Surrogate-model predictions

Crystal, Method, Remark, Result
Fd-3m YNi2(111) on R-3m Ba3V2O8(0001), ML-r²SCAN+rVV10, this method failed a lab check: work of separation, work of separation (WoS) 1.39 J/m²
Ag(001) on TaN(11−20) (ε-TaN structure), ML-r²SCAN+rVV10, "this method has passed no lab check, and failed one on pairs that react", interfacial cleavage energy 1.3 J/m²
cubic Mo (110) on hexagonal NbSe2 (0001), ML-r²SCAN+rVV10, -, work of separation (WoS) 2.34 J/m²
orthorhombic CuSe2 (101) on cubic PtSn2 (110), ML-r²SCAN+rVV10, -, work of separation (WoS) 0.75 J/m²
cubic KNiF3 (100) on monoclinic Gd3BiO3 (100), ML-r²SCAN+rVV10, -, work of separation (WoS) 0.99 J/m²
monoclinic ZrTe3 (001) on cubic Au (100), ML-r²SCAN+rVV10, -, work of separation (WoS) 1.11 J/m²
cubic NaCl (110) on orthorhombic CaTiO3 (001), ML-r²SCAN+rVV10, -, work of separation (WoS) 0.87 J/m²
cubic La2Zr2O7 (110) on orthorhombic Rb2S3 (100), ML-r²SCAN+rVV10, -, work of separation (WoS) 0.52 J/m²